# ML estimates for known or invented materials (not calculations)

glassy Co64Zr24Cr12 (at.%); ML-DFT (r2SCAN) (remark: a learned potential made the glass); mean bond length 2.71 Å
glassy Co89Nb6B5 (at.%); ML-DFT (r2SCAN) (remark: a learned potential made the glass); mean bond length 2.51 Å
amorphous C44N32Si24 at 2.787 g/cm³; ML-r²SCAN+rVV10 (remark: a learned potential made the glass); mean bond length 1.63 Å
Ga17As31Se52 glass (at.%); ML-r²SCAN+rVV10 (remark: a learned potential made the glass); mean bond length 2.43 Å
ZrO2–PbO glass (60 mol% ZrO2, 40 mol% PbO); ML-r²SCAN+rVV10 (remark: a learned potential made the glass); mean bond length 2.22 Å
amorphous Co71B17Fe6C6; ML-DFT (r2SCAN) (remark: a learned potential made the glass); mean bond length 2.39 Å
amorphous B77Si19H4 at 1.987 g/cm³; ML-r²SCAN+rVV10 (remark: a learned potential made the glass); mean bond length 1.88 Å
glassy Zr85B15 (at.%); ML-DFT (r2SCAN) (remark: a learned potential made the glass); mean bond length 3.07 Å
In2O3–SnO2–ZnO–ZrO2 glass (34.2 mol% In2O3, 32.2 mol% SnO2, 20.1 mol% ZnO, 13.4 mol% ZrO2); ML-r²SCAN+rVV10 (remark: a learned potential made the glass); mean bond length 2.11 Å
Sr0.86Zr0.14O0.9N0.16 glass; ML-r²SCAN+rVV10 (remark: a learned potential made the glass); mean bond length 2.51 Å
ZnO–Ga2O3–In2O3–MgO glass (66.7 mol% ZnO, 13 mol% Ga2O3, 10.5 mol% In2O3, 9.9 mol% MgO); ML-r²SCAN+rVV10 (remark: a learned potential made the glass); mean bond length 2.00 Å
glassy Fe68Zr22B10 (at.%); ML-DFT (r2SCAN) (remark: a learned potential made the glass); mean bond length 2.67 Å
Ni13C70N11H6 glass (at.%, mass density 2.224 g cm⁻³); ML-r²SCAN+rVV10 (remark: a learned potential made the glass); mean bond length 1.57 Å
P10Te7Se83 glass (at.%); ML-r²SCAN+rVV10 (remark: a learned potential made the glass); mean bond length 2.37 Å
amorphous Si56Ta44 oxynitride with 35% N; ML-r²SCAN+rVV10 (remark: a learned potential made the glass); mean bond length 1.85 Å
ZrO2–Lu2O3–TiO2–WO3 glass (54.6 mol% ZrO2, 9.3 mol% Lu2O3, 18.6 mol% TiO2, 17.5 mol% WO3); ML-r²SCAN+rVV10 (remark: a learned potential made the glass); mean bond length 2.09 Å
Ge30As38S32 glass (at.%); ML-r²SCAN+rVV10 (remark: a learned potential made the glass); mean bond length 2.39 Å
Nb7Ge76C8N9 glass (at.%, mass density 2.811 g cm⁻³); ML-r²SCAN+rVV10 (remark: a learned potential made the glass); mean bond length 2.23 Å
C41Te48H11 glass (at.%, mass density 2.134 g cm⁻³); ML-r²SCAN+rVV10 (remark: a learned potential made the glass); mean bond length 2.20 Å
amorphous Nb46Ti44La10 oxynitride with 15% N; ML-r²SCAN+rVV10 (remark: a learned potential made the glass); mean bond length 2.06 Å
GeO2–BaO–SiO2 glass (43 mol% GeO2, 41 mol% BaO, 16 mol% SiO2); ML-r²SCAN+rVV10 (remark: a learned potential made the glass); mean bond length 2.33 Å
As8Sb26Se66 glass (at.%); ML-r²SCAN+rVV10 (remark: a learned potential made the glass); mean bond length 2.58 Å
Al25As14Te61 glass (at.%); ML-r²SCAN+rVV10 (remark: a learned potential made the glass); mean bond length 2.60 Å
SnO2–HfO2–ZnO glass (64 mol% SnO2, 19 mol% HfO2, 17 mol% ZnO); ML-r²SCAN+rVV10 (remark: a learned potential made the glass); mean bond length 2.07 Å
In2O3-Ga2O3-ZnO glass (molar ratio 42.4:27.1:30.5); ML-r²SCAN+rVV10 (remark: a learned potential made the glass); mean bond length 2.05 Å
glassy Fe76W17Ta7 (at.%); ML-DFT (r2SCAN) (remark: a learned potential made the glass); mean bond length 2.66 Å
amorphous Co77P11B12; ML-DFT (r2SCAN) (remark: a learned potential made the glass); mean bond length 2.43 Å
Ge20Si27Se53 glass (at.%); ML-r²SCAN+rVV10 (remark: a learned potential made the glass); mean bond length 2.38 Å
glassy Fe68La17Ni9Si6 (at.%); ML-DFT (r2SCAN) (remark: a learned potential made the glass); mean bond length 2.79 Å
amorphous Ge66Zr34 oxide; ML-r²SCAN+rVV10 (remark: a learned potential made the glass); mean bond length 1.92 Å
amorphous Si89Ni11; ML-DFT (r2SCAN) (remark: a learned potential made the glass); mean bond length 2.48 Å
Al2O3–HfO2–Bi2O3 glass (63.8 mol% Al2O3, 27.6 mol% HfO2, 8.6 mol% Bi2O3); ML-r²SCAN+rVV10 (remark: a learned potential made the glass); mean bond length 1.93 Å